Compound & Theory & Remark & Result \\
\hline
CsPbBr3 (100) [Pm-3m] on a BaSrTi2O6 (110) [I4mm] [perovskite (100)] substrate & ML-r2SCAN+rVV10 with HSE06 band edges & - & valence band offset ΔEv (positive if lower in BaSrTi2O6) 3.01 eV \\
Li2O (111) [Fm-3m] on a SrZnO2 (100) [Pnma] substrate & ML-r2SCAN+rVV10 with HSE06 band edges & - & valence band offset ΔEv (positive if lower in SrZnO2) -0.54 eV \\
MoS2 (0001) [P63/mmc] on a SiGe (110) [F-43m] substrate & ML-r2SCAN+rVV10 with HSE06 band edges & - & valence band offset ΔEv (positive if lower in SiGe) -0.47 eV \\
SrF2 (110) [Fm-3m] on a CdCN2 (11-20) [R-3m] substrate & ML-r2SCAN+rVV10 with HSE06 band edges & - & valence band offset ΔEv (positive if lower in CdCN2) -4.04 eV \\
SrHBr (001) [P4/nmm] on a KPrS2 (10-14) [R-3m] substrate & ML-r2SCAN+rVV10 with HSE06 band edges & 4f levels left out & valence band offset ΔEv (positive if lower in KPrS2) -1.10 eV \\
ZnS (10-10) [P63mc] on a CdSe (0001)A [P63mc] substrate & ML-r2SCAN+rVV10 with HSE06 band edges & - & valence band offset ΔEv (positive if lower in CdSe) -0.56 eV \\
SiO2 (01-11) [P3221] on a SrO (100) [Fm-3m] substrate & ML-r2SCAN+rVV10 with HSE06 band edges & - & valence band offset ΔEv (positive if lower in SrO) -1.95 eV \\
Fm-3m K2S(110) on Pcca BiGaO3(100) & ML-r2SCAN+rVV10 with HSE06 band edges & - & valence band offset ΔEv (positive if lower in BiGaO3) 0.53 eV \\
BeO2H2 (001) [P212121] on a B6P (10-11) [R-3m] substrate & ML-r2SCAN+rVV10 with HSE06 band edges & - & valence band offset ΔEv (positive if lower in B6P) -3.10 eV \\
BP (110) [F-43m] on a Si (100) [Fd-3m] substrate, fit 4 & ML-r2SCAN+rVV10 with HSE06 band edges & - & valence band offset ΔEv (positive if lower in Si) -0.35 eV \\
Si (110) [Fd-3m] on a ZnGa2O4 (100) [Fd-3m] substrate & ML-r2SCAN+rVV10 with HSE06 band edges & - & valence band offset ΔEv (positive if lower in ZnGa2O4) 3.47 eV \\
AlAs (110) [F-43m] on an Al4CO4 (010) [Cmc21] substrate & ML-r2SCAN+rVV10 with HSE06 band edges & - & valence band offset ΔEv (positive if lower in Al4CO4) 2.53 eV \\